ML-HSE predicts that LiMgZn2AlSe5 (No. 129) has an electronic permittivity of 5.07.